Estimates for ideal, clean interfaces

Crystal & Theory & Remark & Result \\
\hline
I4mm BaSrTi$_{2}$O$_{6}$ (100) [perovskite (110)] on R$\bar{3}$m NaInS$_{2}$ (10$\bar{1}$4) & surrogate r²SCAN+rVV10 & - & separation work 0.64 J/m^2 \\
I4$_{1}$md TaAs (101) on Fm$\bar{3}$m CsF (100) & surrogate r²SCAN+rVV10 & this method failed a lab check: work of separation & separation work 0.23 J/m^2 \\
Fm-3m Pb(100) on Pmc21 ScAlN2(100) [wurtzite (11-20)] & surrogate r²SCAN+rVV10 & this method failed a lab check: work of separation & separation work 0.86 J/m^2 \\
Be (0001)/LaAlO$_{3}$ (10$\bar{1}$0) stack & surrogate r²SCAN+rVV10 & this method failed a lab check: a work of adhesion's change between two substrates & ideal work of separation (W$_{sep}$) 1.08 J/m^2 \\